Machine-learning estimates, not calculations

Calculations on a nearest-neighbor pair of a Mg atom occupying a Si site and Ga in place of one O atom in sinoite (Si2N2O) with estimated HSE06 yield a binding energy of the complex formed via Ga_O(+1) + Mg_Si(0) → Ga_O–Mg_Si(+1) of 4.99 eV.
With estimated HSE06, we obtain for the Si_Ti-Mn_i complex in rutile TiO2 (P42/mnm) (remark: shallow levels aren't counted) a E_C − ε(+3/+2) of 1.74 eV.
With estimated r2SCAN, we obtain for the +4 state of Ru on interstitial sites in HfO2 (monoclinic) an energy barrier for diffusion (excluding formation) of 3.24 eV.
Calculations on Cl on O's site next to interstitial F in litharge-type SnO with ML-HSE06 yield a charge-conserving binding energy for Cl_O(+1) + F_i(-1) → Cl_O–F_i(0) of 0.53 eV.
With ML-estimated HSE06, we obtain for Ga on C's site next to interstitial Cu in 4H-SiC a pair binding energy (Ga_C(-1) + Cu_i(+1) → Ga_C–Cu_i(0)) of 0.98 eV.
With estimated HSE06, we obtain for a nearest-neighbor pair of a K interstitial and a N_Ge substitution in diamond-cubic Ge a binding energy (positive if they attract) (between neutral defects) of 1.39 eV.
Calculations on a complex of boron substituting for gallium and a tantalum atom occupying a gallium site in zinc-blende GaAs (F-43m) with estimated HSE06 yield a binding energy of the complex formed via B_Ga(0) + Ta_Ga(+2) → B_Ga–Ta_Ga(+2) of -0.04 eV.
With estimated HSE06, we obtain for Br on O's site next to interstitial O in β-Ga2O3 (remark: shallow levels aren't counted) a position of the +1/-1 level above the VBM of 2.52 eV.